ML estimates:

We ran ML-DFT-HSE06 on the La_{Ca} defect in Ca₄P₆N₁₂S (space group I-43m) (remark: further charges may be stable) and found that its transition level above valence band (0/-1) is 5.23 eV.
When the Vac_{Cd} defect in Cd₃BeTe₄ (space group P-43m) is calculated with ML-DFT-HSE06 (remark: further charges may be stable), the transition level above valence band (0/-1) is 0.45 eV.
We ran ML-r2SCAN with HSE06 band edges on interstitial Si in Fe4SiO8 (space group C2/m) (remark: further charges may be stable) and found that its transition level above valence band (0/-1) is 3.01 eV.
When C on P's site in Mg3Ga2P4 (space group I-42m) is calculated with ML-DFT-HSE06 (remark: further charges may be stable), the transition level above valence band (0/-1) is 0.08 eV.
We ran ML-DFT-HSE06 on the Vac_{S} defect in ScGa₃S₆ (space group R3) (remark: further charges may be stable) and found that its transition level above valence band (0/-1) is 2.05 eV.
We ran ML-DD-RSH-CAM on the Vac_{Cl} defect in FrRb₂In₂I₃Cl₆ (space group P2₁/c) (remark: further charges may be stable) and found that its transition level above valence band (0/-1) is 3.72 eV.
When Ra on Te's site in Ra3BeTe4 (space group P-43m) is calculated with ML-DFT-HSE06 (remark: further charges may be stable), the transition level above valence band (0/-1) is 2.23 eV.
When V on Ca's site in CaCuSF (space group P4/nmm) is calculated with ML-DD-RSH-CAM (remark: further charges may be stable), the transition level above valence band (0/-1) is 2.83 eV.
When Cl on O's site in BaSnSi3O9 (space group P-6c2) is calculated with ML-DFT-HSE06 (remark: further charges may be stable), the transition level above valence band (0/-1) is 4.75 eV.
We ran ML-r2SCAN with HSE06 band edges on C on S's site in AgMg2GaS4 (space group I-42m) (remark: further charges may be stable) and found that its transition level above valence band (0/-1) is 1.73 eV.
We ran ML-DFT-HSE06 on interstitial N in Zn2ZrGeN4 (space group Cm) (remark: further charges may be stable) and found that its transition level above valence band (0/-1) is 1.80 eV.
We ran ML-r2SCAN with HSE06 band edges on the Mg_{Tb} defect in Tb₃CuSnS₇ (space group P6₃) (remark: further charges may be stable; 4f levels left out) and found that its transition level above valence band (0/-1) is 0.64 eV.
When Mg vacancy in MgTe (space group R3m) is calculated with ML-DFT-HSE06 (remark: further charges may be stable), the transition level above valence band (0/-1) is 1.09 eV.
When the Na_{Ba} defect in Ba(OH)I (space group Pnma) is calculated with ML-r2SCAN+rVV10 with HSE06 band edges (remark: further charges may be stable), the transition level above valence band (0/-1) is 1.23 eV.
We ran ML-DFT-HSE06 on Mg on Te's site in Cd4AlPTe4 (space group F-43m) (remark: further charges may be stable) and found that its transition level above valence band (0/-1) is 1.41 eV.
When Mg on Ga's site in GaAlF6 (space group R-3) is calculated with ML-r2SCAN with HSE06 band edges (remark: further charges may be stable), the transition level above valence band (0/-1) is 3.06 eV.
We ran ML-r2SCAN with HSE06 band edges on P on Se's site in Al2Se3 (space group Cc) (remark: further charges may be stable) and found that its transition level above valence band (0/-1) is 0.79 eV.
When the Zn_{Cu} defect in CuAu-ordered CuAlS₂ is calculated with ML-DFT-HSE06 (remark: further charges may be stable), the transition level above valence band (0/-1) is 2.61 eV.
When the N_{O} defect in CaGeO₃ (space group Pnma) is calculated with ML-r2SCAN with HSE06 band edges (remark: further charges may be stable), the transition level above valence band (0/-1) is 2.33 eV.
We ran ML-DFT-HSE06 on the N_{Se} defect in CuBSe₂ (space group Pna2₁) (remark: further charges may be stable) and found that its transition level above valence band (0/-1) is 0.05 eV.
We ran ML-DFT-HSE06 on the N_{S} defect in Nd₂Be₂SnS₉ (space group Pa-3) (remark: further charges may be stable; 4f levels left out) and found that its transition level above valence band (0/-1) is 0.61 eV.
We ran ML-DFT-HSE06 on the Sn_{As} defect in SrGa₂As₂ (space group P2/m) (remark: further charges may be stable) and found that its transition level above valence band (0/-1) is 0.01 eV.
When the Vac_{S} defect in WSeS (space group P6₃mc) is calculated with ML-r2SCAN+rVV10 with HSE06 band edges (remark: further charges may be stable), the transition level above valence band (0/-1) is 1.12 eV.
When Ni on Al's site in AgHg2AlS4 (space group I-42m) is calculated with ML-DFT-HSE06 (remark: further charges may be stable), the transition level above valence band (0/-1) is 0.58 eV.
We ran ML-r2SCAN+rVV10 with HSE06 band edges on the Asᵢ defect in BaGeAs₂ (space group I-42d) (remark: further charges may be stable) and found that its transition level above valence band (0/-1) is 0.21 eV.
We ran ML-r2SCAN with HSE06 band edges on the Li_{Sr} defect in SrTeO₄ (space group Pbcn) (remark: further charges may be stable) and found that its transition level above valence band (0/-1) is 1.73 eV.
When the K_{Ba} defect in monoclinic Ba₂MgSi₂O₇ is calculated with ML-r2SCAN with HSE06 band edges (remark: further charges may be stable), the transition level above valence band (0/-1) is 1.51 eV.
We ran ML-DFT-r2SCAN on the Zn_{Sn} defect in SnO₂ (space group P4₂/mnm) (remark: further charges may be stable) and found that its transition level above valence band (0/-1) is 0.91 eV.
We ran ML-r2SCAN+rVV10 with HSE06 band edges on the Li_{Zn} defect in ordered Cd₀.₅Zn₀.₅Se (space group Pmn2₁) (remark: further charges may be stable) and found that its transition level above valence band (0/-1) is 0.06 eV.
We ran ML-DFT-HSE06 on the P_{Se} defect in K₂EuGeSe₅ (space group P2₁/c) (remark: further charges may be stable) and found that its transition level above valence band (0/-1) is 1.02 eV.
We ran ML-r2SCAN with HSE06 band edges on the Asᵢ defect in CaAs₂O₆ (space group P2₁3) (remark: further charges may be stable) and found that its transition level above valence band (0/-1) is 4.25 eV.